These calculated values have been blurred a little, so none is exact

Within approximate HSE06, the 1NN complex of N at an interstitial site with one S atom in place of a host O atom in monoclinic HfO2 in P21/c (remark: S_O–N_i(+3) can rearrange into a lower defect; S_O–N_i can rearrange into a lower defect; N_i can rearrange into a lower defect; a level of S_O–N_i may be missing) is found to have a binding energy (positive if they attract) (S_O(+2) + N_i(+1) → S_O–N_i(+3)) of 1.33 eV.